A fitted model's guesses for possibly hypothetical materials (not calculations)

According to ML-r²SCAN, paired Be-on-Mo and Mo-on-Be antisites in BeMoN2 [P63/mmc] (charge: 0) has an energy to exchange two nearby atoms of 5.36 eV. According to ML-r2SCAN+rVV10, Mg14Al2Cd7Te7Se19 [P63mc] has a mean electron effective mass of 0.39 electron masses.